Estimates, from a fitted model

# ML-estimated total thermal conductivity [W/(cm K)]; ML-estimated formation enthalpy [eV/atom]; ML-estimated melting temperature T_m [K]; ML-estimated bulk modulus K [GPa]
GeAg$_2$O$_3$, 0.0115 -1.0 1026 79
Cd4SmIn3O10, 0.0270 -1.9 1660 150
Ba$_7$Hf$_4$O$_{17}$Sn, 0.0187 -3.4 2255 130
ZrCuIn, 0.165 -0.37 1465 100
V$_{0.48}$Ti$_{0.48}$Zr$_{0.106}$Al$_{0.934}$ [P4/mmm], 0.136 -0.37 1767 120
Cs$_3$SnAs$_7$, 0.0072 -0.41 912 18
Ag3TaO3.63Se0.37, 0.0065 -1.4 1206 80
CsCr$_3$Se$_3$, 0.0126 -0.8 1336 28
GeC, 5.4 0.12 2030 200
DySbSe$_2$O, 0.0153 -1.7 1340 63
Al$_{0.86}$B$_{0.14}$N, 0.102 -1.5 2153 210
Ca$_2$Cl$_2$O$_3$, 0.0216 -2.0 963 42
SrSiSb$_2$, 0.0284 -0.51 1131 41
Bi$_3$Ga$_6$Rh$_6$Se$_{28}$, 0.0129 -0.51 1083 45
Mn0.97Co0.02Pb0.0003Mg0.0047CO3, 0.0410 -1.8 1315 110
Mn$_3$Ge$_2$Te$_6$, 0.0160 -0.34 958 28
CsIO$_{2.7}$Si$_{0.3}$ [P6$_3$], 0.0070 -1.5 849 25
GaBi$_2$S$_2$Cl$_4$, 0.0068 -0.9 685 26
Nb3O6Pb, 0.0379 -2.4 1764 130
GeTe$_3$Ga, 0.0104 -0.27 840 35
Sb$_2$Te$_{1.74}$Se$_{1.26}$, 0.0099 -0.18 886 42
ZnSi$_{0.24}$Sn$_{0.76}$O$_3$, 0.0333 -2.0 1681 170
Y$_4$Zr$_3$O$_{12}$, 0.0260 -3.9 2641 160
ordered Ta$_{1.5}$Nb$_{0.5}$S$_3$, 0.0454 -1.2 1875 120
Ga$_2$Ni$_{0.97}$Co$_{0.03}$O$_4$, 0.061 -2.0 1985 210
Rb$_2$La$_{10}$H$_6$O$_{19}$, 0.0197 -2.9 1567 75
B$_2$Pb$_4$SeO$_{10}$, 0.0107 -1.6 1086 43
Zn$_{1.1074}$Be$_{0.0226}$Sb, 0.0306 -0.09 826 54
Ca$_4$ErTl$_3$O$_{10}$, 0.0174 -2.4 1723 120
NiSbPt, 0.214 -0.35 1367 170
GaGe$_7$, 0.177 0.01 746 68